crystal; space group; functional; reflectance (633 nm) [%]
P8Ru7Sr2; P42/m, #84; ML-r2SCAN; 44.4
Au7Pd4; Pmmm, #47; ML-r2SCAN; 60.7
Rh4SnZn3; Pmmm, #47; ML-r2SCAN; 51.9
CuSn3Zr2; Cmmm, #65; ML-r2SCAN; 53.5